Rough figures, taken from calculations and perturbed at random

| compound | symmetry | system | method | remark | pairing energy for E_F = E_v + E_g/2 (positive means attraction) [eV] |
|---|---|---|---|---|---|
| monoclinic HfO2 | P21/c | vacancy of Hf next to a vacancy of O | approximate DFT-HSE06 | v_Hf(-4) may not be converged | 3.3 |